- Bi3Dy4Te (I4/mmm, no. 139): ML-r²SCAN resistivity at 300 K 25 μΩ cm
- As2Cu2Sm (P4/nmm, no. 129): ML-r²SCAN resistivity at 300 K 24 μΩ cm